CaLa3Ga2 in Pmc21, no. 26; ML-r2SCAN; imaginary part of the dielectric constant due to interband transitions at 5 eV: 5.47
HfNbVBa in P4mm, no. 99; ML-r2SCAN; imaginary part of the dielectric constant due to interband transitions at 5 eV: 6.42
La2Al3In5Sn in I4/mmm; ML-r2SCAN; imaginary part of the dielectric constant due to interband transitions at 5 eV: 4.75
EuZn3In2 in P42/mmc, no. 131; ML-r2SCAN; imaginary part of the dielectric constant due to interband transitions at 5 eV: 4.32
SrInAs2 in P4/mmm; ML-r2SCAN; imaginary part of the dielectric constant due to interband transitions at 5 eV: 6.66
InRh2Ge2 in P21/m, no. 11; ML-r2SCAN; imaginary part of the dielectric constant due to interband transitions at 5 eV: 11.4
Hf4AlAs in P4/mcc, no. 124; ML-r2SCAN; imaginary part of the dielectric constant due to interband transitions at 5 eV: 8.9
Sr4Cd8InSn3Au5 in P4/mmm, no. 123; ML-r2SCAN; imaginary part of the dielectric constant due to interband transitions at 5 eV: 4.14
Rh9RuV2 in P4/mmm, no. 123; ML-r2SCAN; imaginary part of the dielectric constant due to interband transitions at 5 eV: 5.55
La2IrGe in P21/m, no. 11; ML-r2SCAN; imaginary part of the dielectric constant due to interband transitions at 5 eV: 9.0
Ba2ZnN in P4/nmm, no. 129; ML-r2SCAN; imaginary part of the dielectric constant due to interband transitions at 5 eV: 3.45
ordered RhSn0.5Si0.5 in P21/c, no. 14; ML-r2SCAN; imaginary part of the dielectric constant due to interband transitions at 5 eV: 10.9
TmAgPb in P63mc, no. 186; ML-r2SCAN; imaginary part of the dielectric constant due to interband transitions at 5 eV: 7.41
Y4MnIn3Ni4Ge8 in I4mm, no. 107; ML-r2SCAN; imaginary part of the dielectric constant due to interband transitions at 5 eV: 9.5
Mg4Ni3Ge3As8Pd2 in P-4m2, no. 115; ML-r2SCAN; imaginary part of the dielectric constant due to interband transitions at 5 eV: 8.8
Ta5Ti4Fe6Co5 in P4/mmm, no. 123; ML-r2SCAN; imaginary part of the dielectric constant due to interband transitions at 5 eV: 12.2
ScNiPtZn in F-43m; ML-r2SCAN; imaginary part of the dielectric constant due to interband transitions at 5 eV: 9.1
Zr3InCu4P2 in Cmm2, no. 35; ML-r2SCAN; imaginary part of the dielectric constant due to interband transitions at 5 eV: 10.1
Sc2ReCo3 in P63/mmc, no. 194; ML-r2SCAN; imaginary part of the dielectric constant due to interband transitions at 5 eV: 8.5
Ca2Zr8Nb9V9Pd16 in Cmc21; ML-r2SCAN; imaginary part of the dielectric constant due to interband transitions at 5 eV: 9.6
Pd2AgAl6 in C2/m, no. 12; ML-r2SCAN; imaginary part of the dielectric constant due to interband transitions at 5 eV: 5.45
La2IrAu in P-421m, no. 113; ML-r2SCAN; imaginary part of the dielectric constant due to interband transitions at 5 eV: 7.95
Y6RuTe2 in P-62m, no. 189; ML-r2SCAN+rVV10; imaginary part of the dielectric constant due to interband transitions at 5 eV: 7.51
ZrNbCo in Ima2; ML-r2SCAN; imaginary part of the dielectric constant due to interband transitions at 5 eV: 10.6
La3Tm2Ru2 in C2/c, no. 15; ML-r2SCAN; imaginary part of the dielectric constant due to interband transitions at 5 eV: 6.40
ScCoRhSi2 in Pm, no. 6; ML-r2SCAN; imaginary part of the dielectric constant due to interband transitions at 5 eV: 8.7
NbInCo4Te8Rh2 in Amm2, no. 38; ML-r2SCAN; imaginary part of the dielectric constant due to interband transitions at 5 eV: 8.15
Ba2PdAuAl4 in Amm2, no. 38; ML-r2SCAN; imaginary part of the dielectric constant due to interband transitions at 5 eV: 5.02
ZrAg7In2Si2 in C2/m, no. 12; ML-r2SCAN; imaginary part of the dielectric constant due to interband transitions at 5 eV: 5.16
Ag3Zn3Ga in P-1; ML-r2SCAN; imaginary part of the dielectric constant due to interband transitions at 5 eV: 2.96
Ti4IrZn3 in P4/mmm; ML-r2SCAN; imaginary part of the dielectric constant due to interband transitions at 5 eV: 10.0
ScBNiRh in F-43m; ML-r2SCAN; imaginary part of the dielectric constant due to interband transitions at 5 eV: 10.9